Estimates, from a fitted model

For each compound: ML-estimated enthalpy of formation [eV/at.]; ML-estimated bulk modulus [GPa]; ML-estimated thermal conductivity [W/(m K)]
TbAl6 [P4/nbm] is -0.29 77 33
BiNa₂H₅ is -0.07 16.3 1.8
Al₂BaF₈ [C2/m, monoclinic] is -4.00 56 2.4
CrV₂Na₂C₂O₅ is -1.81 87 4.1
H6Na2Cu is -0.05 18.0 2.5
Ru2S3 is -0.56 172 10
Mg₂MnSe₄ is -1.05 48.3 1.5
In0.7Ga1.3O3 is -2.14 185 10
Ni₁₀Hf₇ is -0.50 155 7.9
PrFe2 is -0.01 82 9
Co₃Al is -0.25 170 46
BeBr4K2 is -1.77 14.3 0.80
LuCsO2 is -2.96 90 2.2
La2Ir [Pnnm] is -0.57 51 3.1
NiAlLa₃O₇ is -3.28 138 2.2
RbBrCl2 is -1.22 9.9 0.56
RhOs₃ is -0.02 361 80
divanadium phosphide (V₂P) is -0.80 194 19
tristrontium dinitride (Sr₃N₂) is -0.70 61 2.4
ZrK₅I₉ is -1.49 10.6 0.48
AlRu3 [Pm-3m] is -0.20 241 20
YbH3 is -0.51 56 5.2
GaF2 [Fm-3m] is -2.60 37.1 3.7
V₂TeO₈ is -1.85 56 4.6